Estimated by a model fitted to DFT

ScPd3(111) on top of Sb2Te3(0001)
functional: ML-predicted r2SCAN+rVV10
remark: this method failed a lab check: work of separation
ideal work of separation (W_sep): 1.46 J m-2